# Neural-network predictions for materials that may not exist (not simulated directly)

- YN₂ (#139), (301)-oriented surface: ML-r2SCAN meta-GGA tensile surface stress averaged over directions 1.3 N/m